Crystal	Space group	Case	Functional	Remark	Result
IrAgZnF6	C2	-	ML-DFT (r2SCAN)	-	m_h* 8.6 mₑ
Ag3SbS4	I-42m	-	ML-DFT (r2SCAN)	-	total (electronic + ionic) dielectric constant 11.4
FeHfSi2O7	C2	-	ML-DFT (r2SCAN)	-	m_h* 38 mₑ
Cr2Hf18Sb3P6N	P-6m2	-	ML-DFT (r2SCAN)	-	compression modulus 146 GPa
amorphous W67N33 at 2.581 g/cm³	-	-	ML-r2SCAN+rVV10	a learned potential made the glass	E-modulus 315 GPa
a-H57N43 (2.124 g/cc)	-	-	ML-r2SCAN+rVV10	a learned potential made the glass	formation energy E_f -0.26 eV/atom
Pt9Rh3La4	Pm-3m	(110) facet	ML-DFT (r2SCAN)	-	surface formation energy 1.46 J m⁻²
MoInO4	P21/c	(100) facet, from the bulk band edges	ML-r2SCAN+U	-	VBM depth below vacuum 6.89 eV
Sn6Li6S5O2	Pmm2	(100) facet	ML-r2SCAN+rVV10	-	surface formation energy 0.45 J m⁻²
ScFeSi5	P3m1	-	ML-DFT (r2SCAN)	-	plasma energy 3.04 eV
Re17Y2	R-3m	neutral Y monovacancy (V_{Y}), Y-rich conditions	ML-DFT (r2SCAN)	-	formation energy 4.74 eV
Pt2NaTe3	P-31m	-	ML-r2SCAN+rVV10	-	average electron effective mass 0.28 mₑ
CaBiO4CF	Pcca	-	ML-PBE0	-	predicted bandgap energy 5.02 eV
ZrHf2CaN4	R-3m	-	ML-DFT (r2SCAN)	-	formation enthalpy -1.88 eV/atom
Bi2Rb	Fd-3m	(331) facet	ML-DFT (r2SCAN)	-	surface formation energy 0.25 J m⁻²
Ti3Fe on an amorphous Al2O3 substrate	-	-	ML-DFT (r2SCAN)	a learned potential made the glass	W_sep (unrelaxed) 3.63 J m⁻²
amorphous Fe63Si10B27 alloy (at.%)	-	-	ML-DFT (r2SCAN)	a learned potential made the glass	mass density ρ_m 6.81 g/cm3
La2Ge5	Pmmn	(110) facet	ML-DFT (r2SCAN)	-	surface formation energy 0.73 J m⁻²
Ac2ZrP2N6	R-3m	-	ML-hybrid DFT (HSE06)	-	predicted bandgap energy 2.67 eV
MnCoN2	R3m	(01-15) facet	ML-RPBE	-	N adsorption energy (RPBE) 0.85 eV
Nb2Ni3Cu	P63/mmc	(10-12) surface	ML-DFT (r2SCAN)	-	surface formation energy 2.45 J m⁻²
NiThAsN	P4/nmm	-	ML-DFT (r2SCAN)	without LO-TO splitting	highest-frequency Γ mode without LO–TO splitting 551 cm⁻¹
AgZn2BaSi	I4mm	-	ML-DFT (r2SCAN)	-	formation enthalpy -0.27 eV/atom
CoSi on α-Ga2O3(0001)	-	-	ML-DFT (r2SCAN)	-	interface energy 0.71 J m⁻²